Estimated by a model fitted to DFT

ZnSe [F-43m], interstitial Ga diffusion, zinc-blende, charge +1 / ML-estimated r2SCAN / migration barrier 0.94 eV
β-Si3N4, Zr atom at an interstitial site carrying total charge +1 / estimated r2SCAN / migration barrier 0.92 eV
Y3Al5O12 [Ia-3d], I migration by the interstitial mechanism, garnet, charge +1 / surrogate HSE06 / rate-limiting migration barrier 1.07 eV
In2O3, C(i) in charge state +2, bixbyite / estimated HSE06 / migration enthalpy 1.68 eV
NiSi [Pnma], In migration by the vacancy mechanism, orthorhombic, on Ni's site, paired with a vacancy of Ni / ML-predicted r2SCAN / hopping barrier for long-range diffusion 2.61 eV
cuprite Cu2O, diffusing Co interstitials in the +3 charge state / ML-predicted r2SCAN / migration barrier 0.86 eV
GaP [F-43m], C hopping via vacancies, zinc-blende, on P's site, paired with a vacancy of P, charge 0 / estimated r2SCAN / migration barrier 2.63 eV
C [Fd-3m], interstitial Ag atoms carrying total charge +1, diamond-cubic / estimated HSE06 / migration barrier 2.54 eV
orthorhombic YF3, interstitially diffusing Ta with charge 0 / surrogate r2SCAN / energy barrier for diffusion (excluding formation) 1.3 eV
α-Al2O3, interstitial N atoms, q = +1 / estimated r2SCAN / migration barrier 2.65 eV
HfO2 [Pca21], interstitially diffusing Cu with charge 0, polar orthorhombic / estimated r2SCAN / activation energy for migration 1.21 eV
Si2N2O [Cmc21], +1 state of Re atom at an interstitial site, orthorhombic / ML-predicted HSE06 / migration barrier 0.95 eV
BN [P63/mmc], interstitially diffusing Co, q = 0, hexagonal / ML-predicted r2SCAN / energy barrier for diffusion (excluding formation) 0.14 eV
GaN, Ba substituting Ga and migrating via a Ga vacancy in charge state -4, wurtzite / estimated r2SCAN / migration barrier 2.66 eV
MgO [Fm-3m], Fe migration by the vacancy mechanism, rock-salt, on Mg's site, paired with a vacancy of Mg, charge -1 / surrogate r2SCAN / activation energy for migration 2.25 eV
Ga2O3, vacancy-mediated P_O (V_O partner) with charge +1, β-phase / ML-estimated r2SCAN / hopping barrier for long-range diffusion 2.49 eV